formula  symmetry  method  electronic permittivity
trigonal Cr2MgPbO8  P-3m1, no. 164  ML-r2SCAN  4.0